A fitted model's guesses for possibly hypothetical materials (not first-principles results).

We ran ML-r²SCAN on NdCoAsO (space group R-3m) and found that its reflectance (dip in reflectance) is 28 %.
When Mg6PtAg (space group I4/mmm) is calculated with ML-r²SCAN, the reflectance (dip in reflectance) is 74 %.